Predictions of a model fitted to DFT for real and hypothetical materials:

We ran ML-HSE06 + spin-orbit coupling on the AlP₀.₉₃₇₅As₀.₀₆₂₅/Al₀.₆₈₇₅Ga₀.₃₁₂₅As₀.₁₈₇₅P₀.₈₁₂₅ heterojunction, coherently strained to (001)-oriented In₀.₁₂₅Ga₀.₈₇₅P (remark: this method failed a lab check) and found that its hole barrier from the first layer into the second is -0.3 eV.
When the Ge₀.₉₃₇₅Si₀.₀₆₂₅/Al₀.₄₃₇₅Ga₀.₅₆₂₅As₀.₅P₀.₅ heterojunction, coherently strained to (110)-oriented Ge is calculated with ML-HSE06 + spin-orbit coupling (remark: this method failed a lab check), the hole barrier from the first layer into the second is 1.0 eV.
We ran ML-HSE06 + spin-orbit coupling on the AlSb₀.₇₅As₀.₂₅/In₀.₀₆₂₅Al₀.₁₈₇₅Ga₀.₇₅Sb heterojunction, coherently strained to (001)-oriented InAs₀.₂₅P₀.₇₅ (remark: this method failed a lab check) and found that its hole barrier from the first layer into the second is -0.6 eV.
We ran ML-HSE06 + spin-orbit coupling on the GaP₀.₅₆₂₅As₀.₄₃₇₅/Ga₀.₁₈₇₅Al₀.₈₁₂₅As heterojunction, coherently strained to (001)-oriented GaP₀.₆₂₅Sb₀.₃₇₅ (remark: this method failed a lab check) and found that its hole barrier from the first layer into the second is 0.3 eV.